Machine-learning estimates, not calculations

formula  functional  remark  work of separation [J m-2]
Fm-3m Co(100) on P63mc ZnS(10-10) [4H polytype]  surrogate r2SCAN+rVV10  this method failed a lab check: work of separation  1.46
Fd-3m YIr2(111)/P63/mmc Nb2GaC(0001)  surrogate r2SCAN+rVV10  -  4.35
R-3m LiRhO2(10-14)/Cmc21 Ge2ON2(100)  surrogate r2SCAN+rVV10  -  1.7
Pm-3m Ca3PN(110) on F-43m GaN(100)  surrogate r2SCAN+rVV10  -  2.8
P6/mmm YB2(10-11)/P63/mmc BaAgSb(0001)  surrogate r2SCAN+rVV10  this method failed a lab check: work of separation  0.71
Al(111) on BaO-ended BaTiO3(001) (cubic perovskite structure)  surrogate r2SCAN+rVV10  this method failed a lab check: a work of adhesion's change between two substrates  0.57
Fm-3m KBr(100)/Pnma Ca3AsN(100)  surrogate r2SCAN+rVV10  -  0.34
P63/mmc LiNbO2(0001)/P41212 SiO2(101)  surrogate r2SCAN+rVV10  -  1.83
I4/mmm ZrH2(101)/P4/mmm PdHg(111)  surrogate r2SCAN+rVV10  -  2.29
Fm-3m Na2Se(111)/C2/c Ta2O5(100)  surrogate r2SCAN+rVV10  -  0.47
C2/c Ta6S(10-1)/R-3m B6P(10-11)  surrogate r2SCAN+rVV10  this method failed a lab check: work of separation  4.1
Pa-3 PtAs2(100)/F-43m InAs(100)  surrogate r2SCAN+rVV10  -  1.28
I4/m Hf5Te4(110)/R-3m NaTlO2(10-14)  surrogate r2SCAN+rVV10  this method failed a lab check: work of separation  1.78
P63/mmc PdTe(10-10)/I4/mcm Nb5Ge3(110)  surrogate r2SCAN+rVV10  -  2.78
I41md NbAs(001)/Pbcn V2C(111)  surrogate r2SCAN+rVV10  -  4.49
I4/mcm Ta2Si(211)/Pm-3m HoTl(100)  surrogate r2SCAN+rVV10  -  3.18